Rough figures, taken from calculations and perturbed at random

Calculations on substitutional F on the O site adjacent to substitutional Mg on the Al site in theta-aluminum(III) oxide (C2/m, #12) with approximate HSE06 yield a binding energy (positive if they attract) (F_O(-1) + Mg_Al(-1) → F_O–Mg_Al(-2)) of 0.37 eV.
With approximate HSE06, we obtain for substitutional S on the O site adjacent to substitutional Si on the Hf site in monoclinic hafnium(IV) oxide (remark: a level of S_O–Si_Hf may be missing) a binding energy (positive if they attract) (between neutral defects) of 2.44 eV.
Calculations on substitutional Be on the Ga site adjacent to substitutional In on the Ga site in GaN (gallium mononitride) with approximate HSE06 yield a binding energy (positive if they attract) (Be_Ga(0) + In_Ga(0) → Be_Ga–In_Ga(0)) of 0.1 eV.
Calculations on C on O's site next to N on O's site in β-Ga2O3 (C2/m) with approximate HSE06 yield a binding energy (positive if they attract) (C_O(0) + N_O(-1) → C_O–N_O(-1)) of 1.62 eV.
With approximate HSE06, we obtain for substitutional O on the C site adjacent to substitutional O on the C site in 4H-carborundum a binding energy (positive if they attract) (O_C(0) + O_C(0) → O_C–O_C(0)) of 1.32 eV.